Surrogate-model predictions

## BiOCl (001)/AgAuF₄ (100)
ML-r2SCAN+rVV10 results
W_sep: 0.27 J m⁻²

## Fe₃C (010)/AlGaN₂ (010) [wurtzite (10-10)]
ML-r2SCAN+rVV10 results
remark: this method failed a lab check: work of separation
W_sep: 2.81 J m⁻²

## Co₂MnSi (111)/trigonal La₂O₃ (0001)
ML-r2SCAN+rVV10 results
remark: this method failed a lab check: work of separation
W_sep: 2.22 J m⁻²

## Fd-3m HfW2(111) on F-43m CdTe(111)B
ML-r2SCAN+rVV10 results
remark: this method failed a lab check: work of separation
W_sep: 2.61 J m⁻²

## MgSb₂O₆ (001)/CaF₂ (111)
ML-r2SCAN+rVV10 results
W_sep: 1.01 J m⁻²

## V₂AlC (0001)/TbZn (111)
ML-r2SCAN+rVV10 results
W_sep: 3.67 J m⁻²

## Ti₃AlC (100)/Lu₂Si₂O₇ (110)
ML-r2SCAN+rVV10 results
remark: this method failed a lab check: work of separation
W_sep: 1.4 J m⁻²

## Na (110)/LuPd (111)
ML-r2SCAN+rVV10 results
W_sep: 1.15 J m⁻²